Estimated by a model fitted to DFT

compound, functional, remark, work of separation [J/m²]
BaSrTi2O6(100) [I4mm] [perovskite (110)]/CaNb2O6(100) [Pbcn] stack, estimated r²SCAN+rVV10, -, 1
WSi2(001) [I4/mmm]/Ti3SiC2(10-12) [P63/mmc] stack, estimated r²SCAN+rVV10, -, 3.3
Cr5B3(112) [I4/mcm]/C(0001) [P63/mmc] stack, estimated r²SCAN+rVV10, -, 1.5
YbSi2(11-20) [P6/mmm]/YPO4(100) [I41/amd] stack, estimated r²SCAN+rVV10, this method failed a lab check: work of separation, 0.7